Predictions of a model fitted to DFT for materials that may not exist:

CaGa2O4 (Fd-3m), (100) surface; ML-r²SCAN+rVV10; γ_surf 1.08 J/m2